{"compound": "Zr₂In₂GaFe₂Cu", "space_group": "F4̄3m", "method": "ML-r²SCAN", "formation energy [eV/atom]": -0.17}